Learned estimates of DFT results for real and hypothetical materials (not first-principles results)

Formula, Space group, Theory, Electronic band gap at the r2SCAN level without SOC [eV]
Rb3NaAg2H6, P-3m1, ML-r2SCAN meta-GGA, 2.34
Ba2GaGeP, P63/m, ML-r2SCAN meta-GGA, 0.23
BaScCsTe3, P21/m, ML-r2SCAN meta-GGA, 1.41
Cs3Ag3P2, R-3m, ML-r2SCAN meta-GGA, 1.56
Gd2ThTe5, Pnma, ML-r2SCAN meta-GGA, 0.82
PbAu2Br8, I422, ML-r2SCAN meta-GGA, 1.08
Ac2Ga3SiIr3Cl20, Pnma, ML-r2SCAN meta-GGA, 2.11
Fr2BeCl5, I4mm, ML-r2SCAN meta-GGA, 1.39
KIn3S5, P42/nmc, ML-r2SCAN meta-GGA, 2.03
BPH4, P212121, ML-r2SCAN meta-GGA, 5.53
C10H18CaCr2N2O4, P21/c, ML-r2SCAN meta-GGA, 2.78
H2Ge2O3, R-3, ML-r2SCAN meta-GGA, 4.74
KPN2, I-42d, ML-r2SCAN meta-GGA, 4.58
TlYO2, R-3m, ML-r2SCAN meta-GGA, 1.87
Li2Ag2SnS4, Ibam, ML-r2SCAN meta-GGA, 1.52
InSe2IO8, C2/m, ML-r2SCAN meta-GGA, 2.33
Ba2CaO3, P-3m1, ML-r2SCAN meta-GGA, 2.65
LiBaN, P-62m, ML-r2SCAN meta-GGA, 0.68
PH4C4O2, Pm, ML-r2SCAN meta-GGA, 3.56
Li2(SH)(SeH), P42mc, ML-r2SCAN meta-GGA, 3.82
zirconyl fluoride, C2221, ML-r2SCAN meta-GGA, 5.07
RbPtAtO6, P312, ML-r2SCAN meta-GGA, 1.15
C6H8N2Se2S, P-1, ML-r2SCAN meta-GGA, 2.06
MnTeSCl2, P-1, ML-r2SCAN meta-GGA, 1.19
BaBeO2, Fdd2, ML-r2SCAN meta-GGA, 4.29
Al2InCuF12, P-1, ML-r2SCAN meta-GGA, 1.69
Cs3Na5BeTl2F16, P2, ML-r2SCAN meta-GGA, 3.89
Zn3AsICl2, Pm, ML-r2SCAN meta-GGA, 1.83
Ca5YWO5NF6, P1, ML-r2SCAN meta-GGA, 3.29
Ra6Ca6Mg(CO3)13, R3, ML-r2SCAN meta-GGA, 5.40
La4AlC6N13, P-1, ML-r2SCAN meta-GGA, 3.29
Sr4Co3O10, P21/c, ML-r2SCAN meta-GGA, 0.65